Rough figures, taken from calculations and perturbed at random.

Evaluating the work of separation for Im-3m Fe(111) on P63/mmc Ti2AlN(0001) with approximate r2SCAN+rVV10 gives about 4.45 J/m^2.
When InGaP (25% In)/InAlP (12.5% In), coherently strained to (001)-oriented In$_{0.25}$Ga$_{0.75}$P is treated with approximate HSE06 with spin–orbit coupling, the conduction band offset ΔE$_c$ (positive if lower in the first layer) is about -0.43 eV.
Going by approximate DFT-r2SCAN, the solute–vacancy binding energy E$_b$ (E$_b$ > 0 for attraction) for Pt migration by the vacancy mechanism in Rh (Fm-3m, fcc, on Rh's site, paired with a vacancy of Rh) should be 0.1 eV.
What does approximate DFT-HSE06 give for the conduction band offset ΔE$_c$ (positive if lower in Si) of the interface of Si$_{0.75}$Ge$_{0.25}$ grown on (001) silicon (remark: the alloy is an ordered stand-in)? about -0.08 eV.
Using approximate DFT-r2SCAN, we find that the migration barrier in the (0 0 1) plane for Cl interstitial migration in hexagonal La$_2$O$_3$ (-1 charge state) (remark: In r2SCAN a form with the displaced host atom further from the guest, or the host further rearranged, lies up to 0.4 eV below the lowest compact form) is about 0.44 eV.
Method: approximate DFT-HSE06; property: metastable trap level E$_t$ − E$_v$ (−/2−); structure: a pair made of an Y-for-Zr substitution and an Al-for-Zr substitution (Y$_{Zr}$–Al$_{Zr}$) in ordered Hf$_{0.5}$Zr$_{0.5}$O$_2$ (#7, modeled as an ordered alloy); value: 1.29 eV.
